Estimates, from a fitted model

For each compound: ML-estimated band gap energy [eV]; ML-estimated bulk modulus B [GPa]; ML-estimated thermal conductivity [W m⁻¹ K⁻¹]; ML-estimated highest optical mode frequency [cm⁻¹]
BaCuGaTe3: 1.06, 32, 0.89, 203
B3CrNa4O11Zn3: 2.64, 80, 2.01, 1207
orthorhombic Cs2Hg3Te4 [No. 72]: 1.89, 19, 0.339, 169
HoTe2Tl: 0.98, 33, 0.96, 137
Mg0.99Cd0.01Se: 4.64, 63, 4.12, 210
Cu2ZnSn0.69Si0.31S4: 1.78, 78, 2.55, 471
Ba4BrS8Sb3: 2.07, 31, 0.70, 335
MnN2Na4O10Te: 2.80, 45, 1.24, 1238
Sr6Tl5O15: 2.09, 100, 1.80, 581
Cu2GeSSe2: 1.15, 70, 1.34, 355
CdLa2Se4: 1.92, 60, 1.25, 210
MnO6PdS: 1.54, 38, 5.1, 1155
Er6In32N21: 0.68, 100, 9.1, 499
AgCoO8S2: 2.02, 62, 2.09, 1231
Dy4Ge3Se12: 1.52, 48, 1.08, 284
Rb0.96Cs0.04Cl: 8.31, 17, 2.10, 126